Estimates, from a fitted model

ML-estimated Young modulus [GPa]
Al0.8Co6.32W0.1848Fe0.6952: 207
Ti$_{5}$SiC$_{2}$: 293
yttrium tin carbide (YSn$_{2}$C$_{2}$): 108
indium cobalt arsenide (In$_{2}$Co$_{5}$As): 150
titanium tantalum boride (Ti$_{0.3}$Ta$_{0.7}$B): 519
AlH$_{3}$Ge$_{3}$O$_{6}$: 45.7
lanthanum praseodymium lutetium selenide (La$_{0.08}$Pr$_{0.92}$LuSe$_{3}$): 78
titanium iron phosphide (TiFeP): 296
Pr$_{2}$Si$_{2}$Cd: 121
Ta1.08Mn1.92: 252
TbV$_{4}$HO$_{12}$: 82
intermetallic Pd$_{0.93}$W$_{0.07}$: 164
CeHN: 139
SnH16Se3Hf7: 116
intermetallic DyAlCu$_{2}$: 105
KNa$_{6}$Mg$_{8}$VO$_{14}$: 112
I4/mcm Fe$_{0.76}$Ge$_{3.24}$N$_{0.95}$: 151
zinc titanium palladium antimonide (ZnTiPd$_{2}$Sb$_{2}$) (F-43m): 103
Hf2Ba3Se7: 69
intermetallic Co$_{13}$Zn$_{126}$: 121
intermetallic NbBe$_{12}$: 319
strontium calcium manganese silicide (Sr$_{5}$Ca$_{3}$Mn$_{2}$Si$_{5}$): 69
yttrium titanium carbide (YTi$_{2}$C$_{2}$): 231
intermetallic MnTaPt$_{2}$Bi$_{2}$: 90
holmium chromium nitride (HoCrN$_{3}$): 209
cadmium cobalt iron antimonide (CdCoFe$_{2}$Sb$_{2}$): 114
hafnium niobium boride (Hf$_{0.44}$Nb$_{0.56}$B$_{2}$): 549
Pt0.51Rh0.49: 288
erbium dichloride (Fm-3m): 39.8
Zr$_{2}$Sc$_{3}$GeC$_{4}$: 260
La$_{4}$ErAl$_{3}$As$_{2}$O$_{17}$: 161
CaP2: 80